Estimates, from a fitted model

Columns: ML-estimated formation energy [eV/atom]; ML-estimated Knoop hardness [GPa]
Ta3Si -0.35 13.3
TmOF -4.23 5.9
K2RuSeO5 -1.51 3.03
K2Pb6O13 -1.10 3.21
Si2Pt3 -0.65 8.6
La2P -1.16 2.92
Cs2W2O7 -2.32 3.22
Mn5AlSi5 -0.33 11.6
N3Os2 0.26 19.0
IrIn (space group P-62m) -0.20 4.22
Ba2Ta2Se7 -1.41 1.77
RbAgTeO3 -1.18 1.80
CuSn(ONa)6 -1.67 3.71
LiGaH2CS5 (space group Imma) -0.53 1.68
Lu4Zr3O12 -3.87 12.1
Hg2C 0.75 1.58
GdO2 -3.28 6.9
Lu2NbO2F7 -3.82 5.4
Y4Pd23 -0.47 2.89
Y1.4In0.6O3 -3.33 8.9
AgCPO -0.38 2.91
BaZrH6 -0.49 3.57
LiBrO3 -0.74 2.56
CuSeI7 -0.06 0.71
BiSe0.45S0.55I -0.38 0.76
Sr2CO4 -2.79 3.09
Zn(LiO)2 -1.98 4.55
K6PS5Br -1.37 0.74
LuY2 -0.10 0.60
ZnAlSiO4F -3.05 9.1
Ge0.7Si0.3O2 -2.31 9.5
cesium dichlorobromide -1.27 0.388